Task: estimate the ML-r2SCAN+rVV10 result for an Al(110) [Fm$\bar{3}$m]/SiO$_2$(001) [I$\bar{4}$2d] junction (remark: this method failed a lab check).
Answer: interfacial work of separation 1.7 J m-2

Q: What does ML-r2SCAN+rVV10 give for an Al(110) [Fm$\bar{3}$m]/TiC(100) [Fm$\bar{3}$m] junction, lattice match 2 (remark: this method failed a lab check)?
A: The interfacial work of separation is 2.1 J m-2.

Task: estimate the ML-r2SCAN+rVV10 result for a Li$_2$AgSb(110) [F$\bar{4}$3m]/ScAlN$_2$(110) [Pmc2$_1$] [wurtzite (10-10)] junction (remark: this method failed a lab check).
Answer: interfacial work of separation 1.2 J m-2

Task: estimate the ML-r2SCAN+rVV10 result for Pm-3m ScPt3(100) on Im-3m K(100) (remark: this method failed a lab check).
Answer: interfacial work of separation 1.5 J m-2

Q: What does ML-r2SCAN+rVV10 give for a Co(110) [Fm$\bar{3}$m]/TiGe$_2$(111) [Fddd] junction (remark: this method failed a lab check)?
A: The interfacial work of separation is 3.5 J m-2.

Q: What does ML-r2SCAN+rVV10 give for I4/mmm Ca4Bi2O(001) on Pm-3n V3Ge(111) (remark: this method failed a lab check)?
A: The interfacial work of separation is 1.9 J m-2.

Task: estimate the ML-r2SCAN+rVV10 result for Imma MgB7(010) on Pnma YAlO3(001) (remark: this method failed a lab check).
Answer: interfacial work of separation 2.3 J m-2

Task: estimate the ML-r2SCAN+rVV10 result for a PbF$_2$(110) [Fm$\bar{3}$m]/Ge$_2$As$_2$Te$_5$(0001) [P$\bar{3}$m1] junction (remark: this method failed a lab check).
Answer: interfacial work of separation 0.3 J m-2

Q: What does ML-r2SCAN+rVV10 give for a MoTe$_2$(001) [P2$_1$/m]/NbB(010) [Cmcm] junction (remark: this method failed a lab check)?
A: The interfacial work of separation is 2.0 J m-2.

Q: What does ML-r2SCAN+rVV10 give for a Mg(0001) [P6$_3$/mmc]/LaPd$_3$(100) [Pm$\bar{3}$m] junction (remark: this method failed a lab check)?
A: The interfacial work of separation is 3.1 J m-2.

Q: What does ML-r2SCAN+rVV10 give for a RuP$_2$(010) [Pnnm]/ZnFe$_2$O$_4$(111) [Fd$\bar{3}$m] junction (remark: this method failed a lab check)?
A: The interfacial work of separation is 1.6 J m-2.

Q: What does ML-r2SCAN+rVV10 give for a TaN(10$\bar{1}$1) [P$\bar{6}$2m]/VH$_2$(111) [Fm$\bar{3}$m] junction (remark: this method failed a lab check)?
A: The interfacial work of separation is 2.5 J m-2.